README: all listed values are machine-learned estimates of what the stated method would give and should not be cited as calculations or measurements. Some random noise has been added.

The ML-HSE06 number for the binding energy (energy released when two neutral defects form a neutral pair) of Cd substituting for Sc and the As-on-O substitution side by side in Sc2O3 is 1.51 eV.
Going by ML-HSE06, the pairwise binding energy for the first-neighbour pair formed by Ti substituting for Si and the Hf monovacancy in HfSiO4 (remark: all defects neutral) should be about 2.53 eV.
The pairing energy (isolated neutral defects minus neutral pair, positive if bound) obtained with ML-HSE06 for Ge with the Co_Ge substitutional defect sitting right next to substitutional W is about 1.1 eV.
Note that the ML-HSE06 complex binding energy (sum of the two neutral formation energies minus that of the neutral pair) for the product of interstitial Al falling into the In vacancy in InGaZnO4 is 8.48 eV.
Density functional theory with ML-r2SCAN puts the segregation energy (final minus initial energy as the dopant leaves the semiconductor interior for the best interface site) for Te at a site normally held by Si at the buried interface of PdIn-covered SiGe(001) (remark: an idealized interface) at about -2.1 eV.
If ML-HSE06 is used for a single Nb interstitial paired with one Cr atom in place of a host Zn atom at nearest-neighbour distance in ZnS, the resulting pairing energy (isolated neutral defects minus neutral pair, positive if bound) is about 3.2 eV.
The predicted binding energy (drop in energy from two distant neutral defects to one neutral pair) for a single Be atom replacing Ga and N at an interstitial site on neighbouring sites in GaN, using ML-HSE06, is 1.62 eV.
With the ML-HSE06 functional, the trapping energy (energy released when the neutral cluster binds one more neutral interstitial) for an extra Nb atom between lattice sites trapped by a complex of one vacancy and one Si on adjoining lattice sites in Ge (Fd-3m) works out to about 3.66 eV.
What does ML-HSE06 give for the pair binding energy (neutral charge states, negative if unbound) of a complex of an interstitial Au atom and Be on the Si sublattice at nearest-neighbour separation in SiGe, ordered as zinc blende (the real alloy is random)? 1.6 eV.
Q: What is the ML-HSE06 pair binding strength (energy by which the neutral pair lies below its separate neutral constituents) for Bi on the W sublattice paired with the Sc-on-W substitution at nearest-neighbour distance in monolayer WS2? A: 1.2 eV.
ML-r2SCAN predicts the relaxed separation work for the Nb(110)-on-tugarinovite-type MoO2(010) interface carrying 6.2 atoms/nm² of F (remark: not checked against measurements) to be about 1.3 J/m2.
Next is Se substituting for Si at the interface that Si(110) forms with Sb (arsenic type) (remark: an idealized interface), where ML-r2SCAN puts the interface segregation energy (lowest-energy interface site minus semiconductor bulk site) at -1.6 eV.
What does ML-r2SCAN+rVV10 give for the relaxed work of separation (impurity left on the energetically preferred surface) of Pt(111) on Pt-ended PtCoO2(0001) (delafossite structure) with 12.5 F atoms per square nanometre where the two meet (remark: this method has passed no lab check, and failed one on pairs that react)? about 2.0 J/m².
With ML-HSE06, the binding energy (energy released when two neutral defects form a neutral pair) for the Sr-on-In substitution adjacent to O occupying one P site in zinc-blende InP is 2.44 eV.
We report the ML-r2SCAN+rVV10 relaxed interfacial work of separation for Mo5Si3(101) (W5Si3 structure) covered first with 3.8e14 atoms/cm² of C and then with TiN(001) (remark: this method has passed no lab check, and failed one on pairs that react) as 2.22 J/m².
For Ru substituting for Ge immediately neighbouring the Mn interstitial in Ge, we find the ML-HSE06 neutral-state binding energy to be about 1.4 eV.
Modelling the nearest-neighbour pair of a single Cu interstitial and Co substituting for Ga in β-Ga2O3 with ML-HSE06, one finds that the binding energy (drop in energy from two distant neutral defects to one neutral pair) is 1.0 eV.
Density functional theory with ML-HSE06 puts the full dissociation energy (cost of separating the cluster into a vacancy and individual dopants, all neutral) for a cluster of two Mg and two Ge substituted next to a vacancy in silicon at 5.12 eV.
